Estimated by a model fitted to DFT

[ML-r2SCAN+rVV10] ZrIr₃(111)/MoN(112̄0): work of separation W_sep = 4.4 J m-2
[ML-r2SCAN+rVV10] Ru₇B₃(0001)/Li₃As(0001) (remark: this method failed a lab check: work of separation): work of separation W_sep = 2.4 J m-2